Machine-learning estimates, not calculations

At the ML-r²SCAN+rVV10 level, C2/m TaAs2(20-1) on Im-3m Nb(110) shows a separation work of 4.32 J m⁻². At the ML-r²SCAN+rVV10 level, the SrTiO3 (110) (Pm-3m)/Ca3SiO (001) (Pnma) interface shows a separation work of 1.11 J m⁻². According to ML-r²SCAN+rVV10, the PtIn2 (110) (Fm-3m)/LaRh2 (110) (Fd-3m) interface has a separation work of 2.46 J m⁻². At the ML-r²SCAN+rVV10 level, I4/mcm Cr5B3(001) on P-421m BaTe3(001) (remark: this method failed a lab check: work of separation) shows a separation work of 2.8 J m⁻². According to ML-r²SCAN+rVV10, the TaN (10-10) (P-62m)/TiO (001) (C2/m) interface has a separation work of 3.55 J m⁻². According to ML-r²SCAN+rVV10, the LiPd (0001) (P-6m2)/As2Se3 (010) (P21/c) interface (remark: this method failed a lab check: work of separation) has a separation work of 1.82 J m⁻². At the ML-r²SCAN+rVV10 level, the TaIr3 (111) (Pm-3m)/WC (10-10) (P-6m2) interface shows a separation work of 5.1 J m⁻². At the ML-r²SCAN+rVV10 level, the TaN (11-20) (P-62m)/Zr2Si (001) (I4/mcm) interface shows a separation work of 4.52 J m⁻². According to ML-r²SCAN+rVV10, Zr(0001) on Ti-ended Ti3SiC2(0001) (312 MAX structure) (remark: this method has passed no lab check, and failed one on pairs that react) has an ideal work of separation (W_sep) of 3.93 J m⁻². According to ML-r²SCAN+rVV10, a Cu (001) coating on corundum-structured In2O3 (11−20) (remark: this method failed a lab check: a work of adhesion's change between two substrates) has an ideal work of separation (W_sep) of 1.68 J m⁻². At the ML-r²SCAN+rVV10 level, the TaP (001) (I41md)/Si (111) (Fd-3m) interface (remark: this method failed a lab check: work of separation) shows a separation work of 4.27 J m⁻². According to ML-r²SCAN+rVV10, Fd-3m YIr2(111) on I4/mmm Sr2ZnN2(001) (remark: this method failed a lab check: work of separation) has a separation work of 1.89 J m⁻².